{"formula": "monoclinic K2AsS3", "sg": "C2/m, monoclinic", "xc": "ML-hybrid DFT (HSE06)", "predicted Eg [eV]": 3.04}
{"formula": "P4/mmm Ba2Nb5O9(001) on Fddd Ag2SeO4(111)", "xc": "ML-r2SCAN+rVV10 with HSE06 band edges", "remark": "this method failed a lab check", "barrier height ΦBn [eV]": 0.02}
{"formula": "Ga2Ni3Ag2Pd2Pt3", "sg": "R-3m", "xc": "ML-DFT (r2SCAN)", "modulus of elasticity in shear [GPa]": 55}
{"formula": "cubic PbTe(100) deposited on rock-salt GdSb(100)", "xc": "ML-r2SCAN+rVV10", "remark": "this method failed a lab check", "work of separation W_sep [J m-2]": 0.76}
{"formula": "interface of AgSb0.25Ta0.75O3 with KNbO3 on GdScO3(001)", "xc": "an ML model of a dielectric-dependent hybrid + SOC", "remark": "this method failed a lab check", "valence band offset of the first layer with respect to the second layer [eV]": 0.32}
{"formula": "C9H9BN6O3", "sg": "P-1", "xc": "ML-hybrid DFT (HSE06)", "predicted Eg [eV]": 4.33}
{"formula": "cubic K2SnCl6(100)/cubic InSb(110) stack", "xc": "ML-r2SCAN+rVV10 with HSE06 band edges", "valence band offset of the film with respect to the substrate [eV]": -3.00}
{"formula": "monoclinic PbTi3O7(001)/rhombohedral TlSbTe2(0001) stack", "xc": "ML-r2SCAN+rVV10 with HSE06 band edges", "valence band offset of the film with respect to the substrate [eV]": -2.66}